Values estimated by a neural network for known or invented materials (not first-principles results):

Calculations on Zr74W22Ni4 glass with ML-r²SCAN (remark: a learned potential made the glass) yield a mean coordination of 12.5.